Rough figures, taken from calculations and perturbed at random

- A-type La2O3, Y-N pair (Y_La–N_O): approximate HSE06 (remark: the host may rearrange around N_O–Y_La(+2)) (2+/0) transition level above the valence band 1.99 eV